Estimates from a network trained on simulations for possibly hypothetical materials

Calculations on an I_O center in monoclinic ordered Mg0.125Zn0.875O (space group #8) with ML-DFT-HSE06 (remark: further charges may be stable) yield a donor level (+/0) above Ev of 2.78 eV.